According to ML-r2SCAN+rVV10, CdZrS2 (P-3m1) has a compression modulus of 63 GPa.